# A fitted model's guesses for materials that may not exist

[ML-r2SCAN+rVV10] Zr2InN(0001) [P63/mmc]/IrSi(010) [Pnma] interface (remark: this method failed a lab check): separation work = 4.8 J/m²
[ML-r2SCAN+rVV10] MgO2H2(0001) [P-3m1]/BaO2(001) [I4/mmm] interface, lattice match 2 (remark: this method failed a lab check): separation work = 0.4 J/m²
[ML-r2SCAN+rVV10] K(110) [Im-3m]/GaSe(0001) [P-6m2] interface (remark: this method failed a lab check): separation work = 0.5 J/m²
[ML-r2SCAN+rVV10] YSi2(10-10) [P6/mmm]/Lu2O3(110) [Ia-3] interface (remark: this method failed a lab check): separation work = 1.3 J/m²
[ML-r2SCAN+rVV10] Na(111) [Im-3m]/RbLaO2(10-11) [R-3m] interface (remark: this method failed a lab check): separation work = 0.4 J/m²
[ML-r2SCAN+rVV10] CuGaTe2(103) [I-42d]/Pd3P2S8(0001) [P-3m1] interface (remark: this method failed a lab check): separation work = 0.1 J/m²
[ML-r2SCAN+rVV10] Si(110) [Fd-3m]/RbHoS2(10-14) [R-3m] interface (remark: this method failed a lab check): separation work = 0.8 J/m²
[ML-r2SCAN+rVV10] Pm-3m CsPbCl3(110) on Fm-3m HfO2(110) (remark: this method failed a lab check): separation work = 0.8 J/m²
[ML-r2SCAN+rVV10] Ag2BaGeS4(001) [I-42m]/CrB4(101) [Pnnm] interface (remark: this method failed a lab check): separation work = 1.2 J/m²
[ML-r2SCAN+rVV10] Pmc21 AlInN2(010) [wurtzite (10-10)] on Fm-3m Co2FeAl(110) (remark: this method failed a lab check): separation work = 2.7 J/m²
[ML-r2SCAN+rVV10] TiO(20-1) [C2/m]/Zr2InN(0001) [P63/mmc] interface (remark: this method failed a lab check): separation work = 2.9 J/m²
[ML-r2SCAN+rVV10] NaI(100) [Fm-3m]/Sc2S3(001) [Fddd] interface (remark: this method failed a lab check): separation work = 0.4 J/m²
[ML-r2SCAN+rVV10] R-3m Cs2O(0001) on P-421c Pd4Se(100) (remark: this method failed a lab check): separation work = 0.9 J/m²
[ML-r2SCAN+rVV10] RbNdS2(10-14) [R-3m]/PbTiO3(110) [Pm-3m] interface, lattice match 2 (remark: this method failed a lab check): separation work = 0.8 J/m²
[ML-r2SCAN+rVV10] Pm-3m LaSn3(110) on Fm-3m Cu(111), fit 3 (remark: this method failed a lab check): separation work = 2.0 J/m²
[ML-r2SCAN+rVV10] Mo2B(211) [I4/mcm]/LiCoO2(10-14) [R-3m] interface (remark: this method failed a lab check): separation work = 2.5 J/m²
[ML-r2SCAN+rVV10] HfSi(001) [Pnma]/InAs(110) [F-43m] interface (remark: this method failed a lab check): separation work = 1.4 J/m²
[ML-r2SCAN+rVV10] Bi2Ru2O7(100) [Fd-3m]/ScPd3(110) [Pm-3m] interface, lattice match 3 (remark: this method failed a lab check): separation work = 3.0 J/m²
[ML-r2SCAN+rVV10] Pm-3m HfIr3(110) on I4/mcm Ba3SiO5(112) (remark: this method failed a lab check): separation work = 1.5 J/m²
[ML-r2SCAN+rVV10] ScAlN2(010) [Pmc21] [wurtzite (10-10)]/IrO2(110) [P42/mnm] interface (remark: this method failed a lab check): separation work = 2.7 J/m²
[ML-r2SCAN+rVV10] P63/mmc ZrNi3(0001) on P-62m CaAgAs(10-10) (remark: this method failed a lab check): separation work = 2.7 J/m²
[ML-r2SCAN+rVV10] BiOBr(001) [P4/nmm]/Ba3V2O8(0001) [R-3m] interface (remark: this method failed a lab check): separation work = 0.2 J/m²
[ML-r2SCAN+rVV10] Sr2Nb2O7(010) [Cmc21]/Cu2O(110) [Pn-3m] interface (remark: this method failed a lab check): separation work = 1.0 J/m²
[ML-r2SCAN+rVV10] P63mc ZnO(11-20) on Fm-3m CdF2(110) (remark: this method failed a lab check): separation work = 1.1 J/m²
[ML-r2SCAN+rVV10] Pnma BaBr2(100) on Fm-3m YN(100) (remark: this method failed a lab check): separation work = 0.3 J/m²
[ML-r2SCAN+rVV10] Mg(0001) [P63/mmc]/InN(0001)A [P63mc] interface (remark: this method failed a lab check): separation work = 2.5 J/m²
[ML-r2SCAN+rVV10] I4/m Ti5Te4(110) on Fm-3m BaF2(111) (remark: this method failed a lab check): separation work = 0.5 J/m²
[ML-r2SCAN+rVV10] YNi2(100) [Fd-3m]/YCu5(10-10) [P6/mmm] interface, lattice match 2 (remark: this method failed a lab check): separation work = 3.3 J/m²
[ML-r2SCAN+rVV10] P-3m1 Pd3P2S8(0001) on R-3c Sr3Mo2S9(11-23) (remark: this method failed a lab check): separation work = 0.2 J/m²
[ML-r2SCAN+rVV10] BaZrO3(110) [Pm-3m]/BaZnO2(01-12) [P3121] interface (remark: this method failed a lab check): separation work = 2.1 J/m²
[ML-r2SCAN+rVV10] Y2C(0001) [R-3m]/ScAuSn(100) [F-43m] interface (remark: this method failed a lab check): separation work = 2.2 J/m²
[ML-r2SCAN+rVV10] Hf3Te2(001) [I4/mmm]/LaMg2(110) [Fd-3m] interface, lattice match 4 (remark: this method failed a lab check): separation work = 1.0 J/m²